Estimates from a network trained on simulations for real and hypothetical materials (not simulated directly):

formula	functional	remark	hole barrier from the first layer into the second [eV]
interface of indium phosphide with MgSSe (Se fraction 0.6875) grown on InP(001)	ML-HSE06 + SOC	this method failed a lab check	1.42